These calculated values have been blurred a little, so none is exact

approximate DFT-HSE06 predicts that the complex formed by a calcium atom occupying a zirconium lattice site and a scandium atom occupying a zirconium lattice site in monoclinic zirconium oxide (space group No. 14) (remark: the host may rearrange around Ca_Zr–Sc_Zr(0); the host may rearrange around Ca_Zr(0); the host may rearrange around Sc_Zr(+1)) has a binding energy of the complex (Fermi level at the host's own trapped hole's level, isolated defects minus complex) of 0.52 eV. approximate DFT-HSE06 gives the complex formed by an indium atom occupying a hafnium lattice site and a zirconium atom occupying a hafnium lattice site in monoclinic hafnium dioxide (space group No. 14) a binding energy of the complex (neutral pair from neutral constituents, isolated defects minus complex) of 0.5 eV.